InGaAs (In fraction 0.25)/AlAs heterojunction, strained to InP (001) by ML-HSE06 + spin-orbit coupling (remark: this method failed a lab check) -> valence band step from AlAs to In$_{0.25}$Ga$_{0.75}$As 0.5 eV
Sb(0001) on NbC(001) (rock salt structure) by ML-r2SCAN+rVV10 (remark: this method failed a lab check) -> interfacial work of separation 0.7 J m⁻²
V$_6$TcRh (I4/mmm) by ML-PBEsol + spin-orbit coupling -> intrinsic resistivity at 300 K 11 micro-ohm cm
amorphous Si88Mg12 oxynitride with 32% N by ML-r2SCAN with HSE06's shift (remark: a learned potential made the glass; this method failed a lab check) -> estimated Tauc gap 5.5 eV
Ra$_3$Sr$_3$Bi$_4$O$_{12}$ (P$\bar{1}$) by ML-r2SCAN+U -> hole effective mass m$_h$* 4 m_0
Zr-terminated ZrB$_2$ (0001) (aluminium diboride structure) covered by Ca (111) by ML-r2SCAN+rVV10 (remark: this method failed a lab check) -> interfacial work of separation 2.0 J m⁻²
Ca$_2$Pd$_2$Au$_3$ (C2/m) by ML-DFT-r2SCAN -> G-modulus 29 GPa
NaTaO$_3$/NaNbO$_3$ heterojunction, strained to YAl$_{0.25}$Lu$_{0.75}$O$_3$ (001) by an ML model of a dielectric-dependent hybrid + spin-orbit coupling (remark: this method failed a lab check) -> conduction band step from NaTaO$_3$ to NaNbO$_3$ -0.7 eV
KCsSb$_2$Se$_4$ (P1) by ML-r2SCAN+rVV10 (remark: without LO-TO splitting) -> highest-frequency Γ mode without LO–TO splitting 242 cm^-1
Ba$_2$YVO$_6$ (Fm$\bar{3}$m) by ML-DFT-r2SCAN (remark: without LO-TO splitting) -> highest-frequency Γ mode without LO–TO splitting 765 cm^-1
magnesium silicide (Mg$_2$Si) (P4$_2$/mnm), (211) surface by ML-DFT-r2SCAN -> E$_{surf}$ 0.8 J m⁻²
calcium thiogallate (CaGa$_2$S$_4$) (Fddd) by ML-DFT-r2SCAN (remark: without LO-TO splitting) -> highest-frequency Γ mode without LO–TO splitting 410 cm^-1
Ti$_3$Pt$_2$AlB$_4$ (P6$_3$/mmc), (10$\bar{1}$4) surface by ML-DFT-r2SCAN -> E$_{surf}$ 2.4 J m⁻²
W$_2$C (010)/BaTi$_2$O$_5$ (001) Schottky contact by ML-r2SCAN+rVV10 with HSE06 band edges (remark: this method failed a lab check) -> electron injection barrier 0.2 eV
Mg$_2$Cu/AlGaAs$_2$ (110) by ML-r2SCAN with HSE06 band edges (remark: this method failed a lab check) -> electron injection barrier 0.9 eV
Pm-3m HoHg(111) on Fd-3m Ge(111) by ML-r2SCAN+rVV10 with HSE06 band edges (remark: this method failed a lab check; 4f levels left out) -> electron injection barrier 0.5 eV